crystal  space group  case  theory  remark  result
Sb<sub>2</sub>S<sub>3</sub>(100) with an YRh<sub>2</sub>(100) overlayer  -  -  ML-r²SCAN+rVV10 with HSE06 band edges  this method failed a lab check  Schottky barrier to the conduction band 0.74 eV
calcium magnesium sulfide CaMgS<sub>2</sub>  Pmmn  (011) surface, from the bulk band edges  ML-DFT-HSE06  -  ionization potential (IP) 5.89 eV
intermetallic CoRhBi  P4/nmm  V<sub>Bi</sub><sup>0</sup>, Bi-rich growth conditions  ML-DFT-r2SCAN  -  formation enthalpy 1.63 eV
NbClF8  Pcca  -  ML-r²SCAN+rVV10  -  estimated energy gap 3.96 eV
Ba<sub>2</sub>CaWO<sub>6</sub>(112) deposited on cubic HfO<sub>2</sub>(110), lattice match 2  -  -  ML-r²SCAN+rVV10 with HSE06 band edges  -  valence-band offset (Ba<sub>2</sub>CaWO<sub>6</sub> minus HfO<sub>2</sub>) -0.30 eV
intermetallic La<sub>16</sub>Sc<sub>7</sub>TaGa<sub>24</sub>  P3m1  -  ML-DFT-r2SCAN  -  ħω_p 1.69 eV
intermetallic Sr<sub>2</sub>MgAl  P4/mmm  -  ML-DFT-r2SCAN  -  ħω_p 4.12 eV
Zn<sub>5</sub>O<sub>4</sub>F<sub>2</sub>  Pnnm  (521) surface  ML-DFT-r2SCAN  -  E<sub>surf</sub> 0.83 J/m²
Tl5Bi3  P63/mcm  Tl migration by the vacancy mechanism, path: the easiest  ML-r²SCAN+rVV10 on a learned potential's paths  -  activation barrier for hopping 0.31 eV
In(101) coating on rutile-type SnO<sub>2</sub>(110)  -  -  ML-r²SCAN+rVV10 with HSE06 band edges  -  Schottky barrier to the conduction band -0.49 eV
Ag2ZnBr4  I-42m  -  ML-r²SCAN+rVV10  -  valence-band hole effective mass 1.61 m0
LaNb<sub>3</sub>Cu<sub>2</sub>SeO<sub>13</sub>  P2<sub>1</sub>  -  ML-DFT-r2SCAN  -  G-modulus 51 GPa
strontium titanium tantalum oxide Sr<sub>2</sub>TiTaO<sub>6</sub>  P-1  -  ML-r²SCAN+U and HSE06  -  static relative permittivity 29.8
Bi<sub>2</sub>GeTe<sub>4</sub>(0001) with a FeAl<sub>3</sub>Si<sub>2</sub>(001) overlayer  -  -  ML-r²SCAN+rVV10 with HSE06 band edges  this method failed a lab check  Schottky barrier to the conduction band -0.38 eV
GeSbTe<sub>2</sub>Br  P321  -  ML-DFT-HSE06  -  estimated energy gap 1.00 eV
Rh21Sn2As6  Fm-3m  (100) surface  ML-DFT-r2SCAN  -  E<sub>surf</sub> 1.81 J/m²